At the ML-r²SCAN+rVV10 level, the (0001) facet of rhombohedral Mg<sub>3</sub>Si<sub>2</sub> in R-3m shows a surface energy γ of 0.66 J/m2.
According to ML-r²SCAN, tetragonal Ca<sub>4</sub>MgZnP<sub>4</sub> in P-4m2 has a hole mass of 0.68 m0.
According to ML-r²SCAN, tetragonal ScHfN<sub>2</sub> in I4<sub>1</sub>/amd has a predicted electronic band gap of 0.00 eV.
According to ML-r²SCAN+rVV10 with HSE06 band edges, Ni(111) on top of KBr(110) has an n-SBH of 2.10 eV.
According to ML-r²SCAN, Pd2MnIr6 in Fmmm has a plasma frequency of 4.47 eV.
At the ML model of a dielectric-dependent hybrid + spin-orbit coupling level, the Ba<sub>x</sub>Sr<sub>1−x</sub>TiO<sub>3</sub> (x = 0.5)–Ba<sub>x</sub>Pb<sub>1−x</sub>TiO<sub>3</sub> (x = 0.5) heterointerface, (001) orientation, at the in-plane lattice constant of Y<sub>0.5</sub>Bi<sub>0.5</sub>Sc<sub>0.25</sub>Lu<sub>0.75</sub>O<sub>3</sub> (remark: this method failed a lab check) shows a barrier height for electrons going from Ba<sub>0.5</sub>Sr<sub>0.5</sub>TiO<sub>3</sub> to Ba<sub>0.5</sub>Pb<sub>0.5</sub>TiO<sub>3</sub> of -0.13 eV.
At the ML-r²SCANh level, BeBSbO5 in C2 shows a formation energy per atom of -2.15 eV/atom.
At the ML-r²SCAN level, Pt2Ga3 on GaP(001) shows an interfacial energy of 0.97 J/m2.